# ML estimates

an ML model of a dielectric-dependent hybrid + SOC predicts that the SrTiO3–Pb0.5Sr0.5TiO3 heterointerface grown on LSAT(001) (remark: this method failed a lab check) has a hole barrier from the first layer into the second of -1.04 eV.

an ML model of a dielectric-dependent hybrid + SOC predicts that the NaSbO3–CaSnO3 heterointerface grown on Ba0.5Pb0.5TiO3(001) (remark: this method failed a lab check) has a hole barrier from the first layer into the second of 0.07 eV.

an ML model of a dielectric-dependent hybrid + SOC predicts that the Ca0.5Sr0.5TiO3–K0.5Na0.5Ta0.25Nb0.75O3 heterointerface grown on KNbO3(001) (remark: this method failed a lab check) has a hole barrier from the first layer into the second of 0.14 eV.

an ML model of a dielectric-dependent hybrid + SOC gives the Pb0.5Sr0.5SnO3–YScO3 heterointerface grown on AgNbO3(001) (remark: this method failed a lab check) a hole barrier from the first layer into the second of 0.48 eV.